Machine-learning estimates, not calculations

Within ML-predicted HSE06, a nearest-neighbor $\mathrm{Na_{In}}$–$\mathrm{Mo_{In}}$ pair in cubic indium(III) oxide is found to have a binding energy (positive if they attract) (Mo_In(+3) + Na_In(-2) → Mo_In–Na_In(+1)) of 2.59 eV.

A nearest-neighbor $\mathrm{F_{i}}$–$\mathrm{Sn_{Ge}}$ pair in germanium-I was studied in ML-HSE06, where its binding energy (positive if they attract) (Sn_Ge(0) + F_i(+1) → Sn_Ge–F_i(+1)) equals -0.02 eV.